Surrogate-model predictions

According to ML-predicted HSE06, Au in place of one C atom next to a F_i interstitial in 4H-SiC has a pair binding energy at total charge -2 of 0.63 eV. At the estimated HSE06 level, Cl on O's site next to S on O's site in α-Al2O3 shows a binding energy in the neutral charge state of 0.43 eV. According to estimated HSE06, a nearest-neighbor pair of a Cl atom at an interstitial site and In on the Zr site in monoclinic ZrO2 has a binding energy (Fermi level at mid-gap) of 0.41 eV. According to ML-HSE06, the Mn_Al-Zr_Al complex in wurtzite AlN has a binding energy (positive if they attract) (Fermi level at the valence band's top) of -1.02 eV.